Estimated by a model fitted to DFT

Pmmn TaNi3(010) on P63/mmc AuSn(0001) was studied in ML-estimated r2SCAN+rVV10, where its work of separation equals 3.48 J/m².
Within ML-estimated r2SCAN+rVV10, P63/mmc Ru(10-11) on P-3m1 La2O2Se(0001) (remark: this method failed a lab check: work of separation) is found to have a work of separation of 1.46 J/m².
monoclinic CoGe (100) with a cubic YbHg (100) overlayer was studied in ML-estimated r2SCAN+rVV10, where its work of separation equals 2.92 J/m².
I4/m Ti5Se4(100) on P-3m1 NiTe2(0001) was studied in ML-estimated r2SCAN+rVV10, where its work of separation equals 0.53 J/m².
Within ML-estimated r2SCAN+rVV10, orthorhombic BaH$_{2}$ (011) with a tetragonal MgF$_{2}$ (110) overlayer is found to have a work of separation of 0.85 J/m².
Within ML-estimated r2SCAN+rVV10, tetragonal CuAl$_{2}$ (211) with a bcc Na (110) overlayer is found to have a work of separation of 1.17 J/m².
Within ML-estimated r2SCAN+rVV10, tetragonal Ca$_{4}$Sb$_{2}$O (001) with a C40 NbGe$_{2}$ (10$\bar{1}$0) overlayer (remark: this method failed a lab check: work of separation) is found to have a work of separation of 1.15 J/m².
rhombohedral SrNiF$_{6}$ (10$\bar{1}$0) with a pyrochlore Ca$_{2}$Ta$_{2}$O$_{7}$ (110) overlayer was studied in ML-estimated r2SCAN+rVV10, where its work of separation equals 0.61 J/m².
Fm-3m Co2FeAl(111) on Pm-3m PrB6(111) was studied in ML-estimated r2SCAN+rVV10, where its work of separation equals 3.07 J/m².
tetragonal TaMoN (001) with a marcasite-type CuSe$_{2}$ (101) overlayer was studied in ML-estimated r2SCAN+rVV10, where its work of separation equals 1.43 J/m².
orthorhombic AlInN$_{2}$ (110) [wurtzite (10-10)] with a bcc Cs (110) overlayer was studied in ML-estimated r2SCAN+rVV10 (remark: this method failed a lab check: work of separation), where its work of separation equals 0.95 J/m².
orthorhombic NiSi (111) with a WC-type ZrTe (10$\bar{1}$1) overlayer was studied in ML-estimated r2SCAN+rVV10, where its work of separation equals 2.77 J/m².